1. Cr₃PdS₆ (space group P-1, no. 2): ML-r2SCAN shear modulus G 34.4 GPa
2. AlPbSr₂F₉ (space group P-1, no. 2), T/K = 300: ML-r2SCAN+rVV10 lattice contribution to thermal conductivity in the isotopically pure limit 1.25 W/mK
3. AgHg2PO4 (space group Pbam): ML-r2SCAN shear modulus G 20.5 GPa
4. La3ZnAu2 (space group P4/mmm): ML-r2SCAN formation energy per atom -0.67 eV per atom
5. Sn₄IrRh₂ (space group Pmmm, no. 47): ML-r2SCAN K_0 133 GPa
6. Zr₂N₂Se (space group P6₃/mmc, no. 194), substitutional titanium on the zirconium site (TiZr): ML-r2SCAN with HSE06 band edges (remark: further charges may be stable) (+/0) defect level above the top of the valence band 0.01 eV
7. ScFe3Al2 (space group C2/m): ML-r2SCAN estimated band-gap energy 0.00 eV
8. Co₂Li (space group Fd-3m, no. 227), (210)-oriented surface: ML-r2SCAN+rVV10 E_vac − E_F 3.76 eV